Within ML-HSE06 with spin–orbit coupling, the GaAs/Ga₀.₇₅Al₀.₂₅Sb heterojunction (substrate: InP(110)) (remark: this method failed a lab check) is found to have a hole barrier from the first layer into the second of -0.6 eV.
Within ML-HSE06 with spin–orbit coupling, In0.75Ga0.25P/In0.375Ga0.625P on GaAs(001) (remark: this method failed a lab check) is found to have a hole barrier from the first layer into the second of 0.1 eV.
the Al₀.₁₈₇₅In₀.₈₁₂₅As/Al₀.₈₁₂₅In₀.₁₈₇₅Sb heterojunction (substrate: InAs(001)) was studied in ML-HSE06 with spin–orbit coupling (remark: this method failed a lab check), where its hole barrier from the first layer into the second equals -0.4 eV.
Within ML-HSE06 with spin–orbit coupling, the GaSb₀.₅₆₂₅As₀.₄₃₇₅/Al₀.₀₆₂₅In₀.₉₃₇₅P heterojunction (substrate: GaAs(001)) (remark: this method failed a lab check) is found to have a hole barrier from the first layer into the second of 1.1 eV.
the In₀.₁₂₅Al₀.₁₂₅Ga₀.₇₅As₀.₄₃₇₅Sb₀.₅₆₂₅/In₀.₈₁₂₅Al₀.₁₈₇₅As₀.₆₂₅P₀.₃₇₅ heterojunction (substrate: GaSb(001)) was studied in ML-HSE06 with spin–orbit coupling (remark: this method failed a lab check), where its hole barrier from the first layer into the second equals 0.5 eV.
the Ga₀.₈₇₅In₀.₁₂₅Sb/GaSb₀.₈₁₂₅As₀.₁₈₇₅ heterojunction (substrate: In₀.₃₇₅Al₀.₆₂₅As(001)) was studied in ML-HSE06 with spin–orbit coupling (remark: this method failed a lab check), where its hole barrier from the first layer into the second equals 0.2 eV.
the Ga₀.₆₂₅Al₀.₃₇₅P/Al₀.₃₁₂₅In₀.₆₈₇₅P heterojunction (substrate: In₀.₆₂₅Al₀.₃₇₅As(001)) was studied in ML-HSE06 with spin–orbit coupling (remark: this method failed a lab check), where its hole barrier from the first layer into the second equals 0.3 eV.
the GaSb/Al₀.₈₇₅In₀.₁₂₅As heterojunction (substrate: InAs(001)) was studied in ML-HSE06 with spin–orbit coupling (remark: this method failed a lab check), where its hole barrier from the first layer into the second equals 0.8 eV.
the In₀.₅Ga₀.₅As₀.₃₁₂₅P₀.₆₈₇₅/In₀.₂₅Ga₀.₇₅As₀.₇₅P₀.₂₅ heterojunction (substrate: GaAs(001)) was studied in ML-HSE06 with spin–orbit coupling (remark: this method failed a lab check), where its hole barrier from the first layer into the second equals -0.2 eV.
In0.25Al0.5625Ga0.1875As/Si0.59375Ge0.40625 on InP(110) was studied in ML-HSE06 with spin–orbit coupling (remark: this method failed a lab check), where its hole barrier from the first layer into the second equals -0.5 eV.
Within ML-HSE06 with spin–orbit coupling, the Al₀.₅Ga₀.₅As₀.₉₃₇₅P₀.₀₆₂₅/Zn₀.₄₃₇₅Mg₀.₅₆₂₅S₀.₁₈₇₅Se₀.₈₁₂₅ heterojunction (substrate: GaAs(001)) (remark: this method failed a lab check) is found to have a hole barrier from the first layer into the second of 1.3 eV.
In0.625Ga0.375As/Al0.375Ga0.625As0.3125Sb0.6875 on In0.25Al0.75As0.5Sb0.5(001) was studied in ML-HSE06 with spin–orbit coupling (remark: this method failed a lab check), where its hole barrier from the first layer into the second equals -0.3 eV.
the ZnTe/Ga₀.₄₃₇₅Al₀.₅₆₂₅Sb heterojunction (substrate: AlAs₀.₁₂₅Sb₀.₈₇₅(001)) was studied in ML-HSE06 with spin–orbit coupling (remark: this method failed a lab check), where its hole barrier from the first layer into the second equals -0.5 eV.
Within ML-HSE06 with spin–orbit coupling, the Cd₀.₄₃₇₅Hg₀.₅₆₂₅Se/AlSb heterojunction (substrate: InAs(001)) (remark: this method failed a lab check) is found to have a hole barrier from the first layer into the second of -0.7 eV.
the InP₀.₃₇₅As₀.₆₂₅/GaSb₀.₄₃₇₅As₀.₅₆₂₅ heterojunction (substrate: GaP(001)) was studied in ML-HSE06 with spin–orbit coupling (remark: this method failed a lab check), where its hole barrier from the first layer into the second equals -0.5 eV.
the In₀.₄₃₇₅Al₀.₅₆₂₅As₀.₃₇₅Sb₀.₆₂₅/In₀.₃₁₂₅Al₀.₆₂₅Ga₀.₀₆₂₅Sb heterojunction (substrate: GaSb(001)) was studied in ML-HSE06 with spin–orbit coupling (remark: this method failed a lab check), where its hole barrier from the first layer into the second equals -0.3 eV.